* SrNiSn2 [P4/nmm]: ML-r2SCAN+rVV10 average interband ε₂ between 800 and 2500 nm 23.9